compound & theory & remark & electron Schottky barrier [eV] \\
\hline
Rh(110)/1L-GaS contact & ML-r2SCAN+rVV10 with HSE06 band edges & this method failed a lab check & 1.0 \\
monolayer ZrNCl on WSi2(110) & ML-r2SCAN+rVV10 with HSE06 band edges & this method failed a lab check & 0.1 \\
Co(10-10)/1L-α-In2Se3 (octahedral In down) contact & ML-r2SCAN+rVV10 with HSE06 band edges & this method failed a lab check & -0.2 \\
In(101)/1L-PdSe2 contact & ML-r2SCAN+rVV10 with HSE06 band edges & this method failed a lab check & 0.6 \\